Estimated by a model fitted to DFT

[ML-predicted r2SCAN meta-GGA] tetragonal SnO (P4/nmm, No. 129), interstitial silicon (Si_i) diffusion, -2 charge state: migration barrier = 0.89 eV
[ML-predicted r2SCAN meta-GGA] CdTe, migration of the Hf_Cd–V_Cd pair, -2 charge state: migration barrier = 1.37 eV
[ML-r2SCAN meta-GGA] GaAs, migration of the C_As–V_As pair, -1 charge state: migration barrier = 2.49 eV
[ML-predicted r2SCAN meta-GGA] orthorhombic NiSi (Pnma, No. 62), migration of the In_Ni–V_Ni pair: migration barrier = 2.51 eV
[surrogate r2SCAN meta-GGA] garnet Al5Y3O12 (Ia-3d, No. 230), interstitial tantalum (Ta_i) diffusion, +2 charge state: migration barrier = 1.42 eV
[surrogate HSE06 hybrid DFT] 3C-SiC (F-43m, No. 216), interstitial magnesium (Mg_i) diffusion, neutral: migration barrier = 2 eV
[estimated r2SCAN meta-GGA] ZnTe (F-43m), As migration by the interstitial mechanism, zinc-blende, charge 0: migration barrier = 0.4 eV
[surrogate HSE06 hybrid DFT] rhombohedral AlLaO3 (R-3c, No. 167), interstitial chromium (Cr_i) diffusion, +3 charge state: migration barrier = 2.08 eV
[ML-r2SCAN meta-GGA] MoS2 (P63/mmc), H migration by the interstitial mechanism, bulk 2H, charge -1: migration barrier = 0.7 eV
[ML-estimated r2SCAN meta-GGA] corundum Al2O3 (R-3c, No. 167), interstitial tungsten (W_i) diffusion, +1 charge state: migration barrier = 2.9 eV
[ML-r2SCAN meta-GGA] diamond-cubic C (Fd-3m, No. 227), migration of the Ti_C–V_C pair, neutral: migration barrier = 7.52 eV
[estimated HSE06 hybrid DFT] GaP, interstitial oxygen (O_i) diffusion, -2 charge state: migration barrier = 1.78 eV
[ML-predicted HSE06 hybrid DFT] β-Si3N4 (P63/m, No. 176), interstitial manganese (Mn_i) diffusion, +3 charge state: migration barrier = 0.27 eV
[ML-estimated r2SCAN meta-GGA] wurtzite BeO (P63mc, No. 186), migration of the C_O–V_O pair, neutral: migration barrier = 3.26 eV
[ML-estimated r2SCAN meta-GGA] bulk 2H-WSe2 (P63/mmc, No. 194), interstitial germanium (Ge_i) diffusion, neutral: migration barrier = 0.97 eV
[ML-r2SCAN meta-GGA] α-quartz SiO2 (P3221, No. 154), interstitial zirconium (Zr_i) diffusion, +1 charge state: migration barrier = 0.54 eV